A fitted model's guesses for known or invented materials

Calculations on rhombohedral Sb₂S₂Se (R3m, no. 160) with ML-r2SCAN+rVV10 and r2SCAN yield a (k_t²)_max of 5.69 %. With ML-r²SCAN, we obtain for tetragonal Sc₃Ge₆N₁₁ (P4bm, no. 100) a (k_t²)_max of 4.50 %.